Estimates for ideal, clean interfaces

With surrogate r²SCAN+rVV10, we obtain for a film of Pnnm RuSb<sub>2</sub>(101) on P4<sub>2</sub>/mmc PtS(001) a work of separation W<sub>sep</sub> of 1.52 J/m^2.
Calculations on a film of I4/mcm BaTe<sub>2</sub>(112) on I-42m Ag<sub>2</sub>BaGeS<sub>4</sub>(001) with surrogate r²SCAN+rVV10 yield a work of separation W<sub>sep</sub> of 0.57 J/m^2.
With surrogate r²SCAN+rVV10, we obtain for Im-3m Nb(110) on I4/mmm TiAl3(001) a work of separation W<sub>sep</sub> of 3.97 J/m^2.
Calculations on a film of Pnma ZrGe(001) on I4/mcm Hf<sub>2</sub>Si(101) with surrogate r²SCAN+rVV10 yield a work of separation W<sub>sep</sub> of 2.91 J/m^2.
With surrogate r²SCAN+rVV10, we obtain for a film of P6<sub>3</sub>22 Ni<sub>3</sub>N(0001) on P6/mmm NbAu<sub>2</sub>(10-10) a work of separation W<sub>sep</sub> of 4.83 J/m^2.
With surrogate r²SCAN+rVV10, we obtain for Pm-3m Ni3Ge(111) on Fm-3m Cu(110) a work of separation W<sub>sep</sub> of 3.17 J/m^2.
Calculations on a film of Rh(111) on ThO<sub>2</sub>(110) with surrogate r²SCAN+rVV10 (remark: this method failed a lab check: a work of adhesion's change between two substrates) yield a work of separation W<sub>sep</sub> of 1.38 J/m^2.
Calculations on a film of Pm-3m Ba<sub>3</sub>SnO(100) on Pm-3m MgPd(100) with surrogate r²SCAN+rVV10 yield a work of separation W<sub>sep</sub> of 2.11 J/m^2.
With surrogate r²SCAN+rVV10, we obtain for a film of P4<sub>2</sub>/mnm SnO<sub>2</sub>(110) on R-3m RbDyS<sub>2</sub>(0001) a work of separation W<sub>sep</sub> of 0.44 J/m^2.
Calculations on a film of Cmcm ScGe<sub>2</sub>(010) on I4<sub>1</sub>/amd YSi<sub>2</sub>(103) with surrogate r²SCAN+rVV10 yield a work of separation W<sub>sep</sub> of 1.88 J/m^2.
Calculations on a film of Fm-3m Fe<sub>3</sub>Al(111) on F-43m BeS(100) with surrogate r²SCAN+rVV10 (remark: this method failed a lab check: work of separation) yield a work of separation W<sub>sep</sub> of 1.91 J/m^2.
With surrogate r²SCAN+rVV10, we obtain for a film of P6<sub>3</sub>/mmc NbSe<sub>2</sub>(0001) on Fm-3m Cs<sub>2</sub>SnCl<sub>6</sub>(111) (remark: this method failed a lab check: work of separation) a work of separation W<sub>sep</sub> of 0.27 J/m^2.
Calculations on R-3m KSmS2(0001) on P63/mmc Zr2N2S(0001) with surrogate r²SCAN+rVV10 yield a work of separation W<sub>sep</sub> of 0.29 J/m^2.
With surrogate r²SCAN+rVV10, we obtain for a film of Pnma YScO<sub>3</sub>(100) on Cmce BaSiN<sub>2</sub>(010) a work of separation W<sub>sep</sub> of 0.64 J/m^2.
Calculations on a film of Pm-3m TbZn(110) on Fm-3m MnSe(100) with surrogate r²SCAN+rVV10 (remark: this method failed a lab check: work of separation) yield a work of separation W<sub>sep</sub> of 1.67 J/m^2.
Calculations on Immm Nb3B4(001) on Pbam Ca2SnO4(101) with surrogate r²SCAN+rVV10 (remark: this method failed a lab check: work of separation) yield a work of separation W<sub>sep</sub> of 1.83 J/m^2.